Estimates for ideal, clean interfaces

Pnma Cr3C(011) on Fm-3m La(100) | surrogate r2SCAN+rVV10 | work of separation per unit area: 3.37 J/m²
Cmcm NbB(111)/R3̄m Ca₂PI(0001) stack | surrogate r2SCAN+rVV10 (remark: this method failed a lab check: work of separation) | work of separation per unit area: 0.39 J/m²
Fm3̄m PaN(100)/P6₃/mmc NiAs(101̄1) stack | surrogate r2SCAN+rVV10 | work of separation per unit area: 2.92 J/m²
Pnma IrSi(010)/Fm3̄m Ir(111) stack | surrogate r2SCAN+rVV10 | work of separation per unit area: 4.31 J/m²
P63/mcm Sc5Ge3(0001) on P-3m1 Er2O2Se(0001) | surrogate r2SCAN+rVV10 (remark: this method failed a lab check: work of separation) | work of separation per unit area: 1.95 J/m²
Ca(001)/TaN-terminated ε-TaN-structured TaN(112̄1) interface | surrogate r2SCAN+rVV10 (remark: this method has passed no lab check, and failed one on pairs that react) | interface separation energy: 1.95 J/m²
Fm3̄m Cu(100)/C2/c CaAl₄O₇(110) stack | surrogate r2SCAN+rVV10 (remark: this method failed a lab check: work of separation) | work of separation per unit area: 1.43 J/m²
Fm-3m TiC(100) on Fm-3m HoS(100) | surrogate r2SCAN+rVV10 | work of separation per unit area: 1.4 J/m²